Estimates, from a fitted model

# ML-estimated band-gap energy [eV]; ML-estimated thermal conductivity [W m⁻¹ K⁻¹]; ML-estimated volume per atom [Å³]; ML-estimated formation enthalpy [eV/atom]
Bi2Te2.95Se0.05 = 0.18 1.34 33.7 -0.16
fergusonite-type EuTaO4 = 4.5 4.44 12.53 -3.44
K2InAgBr6 = 2.6 0.470 32.0 -1.33
NaBeH3 = 5.4 5.4 9.83 -0.21
Sr2HfCu2Se5 = 1.3 0.81 23.3 -1.43
Ag3TaSe4 = 2.3 0.97 27.7 -0.45
MgSiHgS4 = 3.1 0.88 22.0 -0.92
Tm0.78P1.22YO4Br = 4.7 2.40 15.98 -3.08
CdPd(ClO3)4 = 2.8 1.75 15.17 -0.29
TaGeSe6 = 1.1 1.38 24.8 -0.49
Na3LuP2O8 = 7.1 2.09 12.23 -2.89
MnP0.2As0.8S3 = 2.2 2.09 21.7 -0.55
BiP3H2O10 (P21/c) = 4.4 1.61 12.02 -1.97
YBSO2 = 4.1 5.6 17.26 -2.82
Bi(AgS)3 = 1.6 0.284 22.1 -0.21
Al0.135Ga0.365In0.5P0.8As0.2 = 1.9 5.6 23.2 -0.44
CsGe0.99Pb0.01I3 = 1.6 0.445 43.1 -0.95
LuFe3S6 = 0.49 3.29 19.21 -0.95
AgSb0.03Bi0.97Se1.6S0.2Te0.2 = 0.53 0.287 25.3 -0.26
Mg2TaBO6 = 4.9 5.1 10.00 -3.06
ZnAg6Se4 = 0.8 0.295 21.4 -0.24
Sn0.7In0.3Bi2Te4 = 0.26 0.60 32.8 -0.26
Ba0.3Sr0.7As2H12CCl2O11 = 5.2 0.94 11.49 -1.27
Zn0.25Hg0.75Cr2Se4 = 0.79 1.68 21.8 -0.65
LiRb3TiTe4 = 1.8 0.65 38.8 -1.11
rhombohedral SrAl2Fe0.04Bi1.96O7 (R32) = 3.3 1.63 15.80 -2.50
Ca2PtN2 = 0.8 5.8 16.20 -0.82
Ba0.97V0.03S2 (P42/mnm) = 2.2 1.25 28.7 -1.68
Na2Nb4Te4O19 = 3.6 1.30 14.01 -2.09
K0.92Cu0.08As = 1.1 0.91 32.2 -0.52
Ca(BiO3)2 = 2.5 5.4 14.48 -1.50
K2TiCu1.9Ag0.1S4 = 2.1 1.37 22.0 -1.17